Compound  Symmetry  Functional  Ionization energy [eV]
Sn2GeO6(011) surface  P21/c  ML-r2SCAN meta-GGA  7.9
cupric sulfate(100) surface  P-1  ML-r2SCAN meta-GGA  7.8
potassium orthomolybdate(013) surface  Pnma  ML-DFT (PBEsol)  6.3
K2NbAsO6(100) surface  Fm-3m  ML-r2SCAN meta-GGA  4.5